NaLiMn2Al2H12 (C2/c, no. 15) by ML-DFT-r2SCAN → hole effective mass along [001] 7 m0
Ca2Ga3 (Pc, no. 7) by ML-DFT-r2SCAN → luminous transmittance T_lum for a 10 nm thin film 21 %
Cs2Y2CeO6 (C2/m) by ML-r²SCAN shifted to the HSE06 gap → zero-frequency electronic refractive index 1.8
Sr2CuSn6 (Amm2, no. 38) by ML-DFT-r2SCAN → spectral extent of optical hyperbolicity 0.11 eV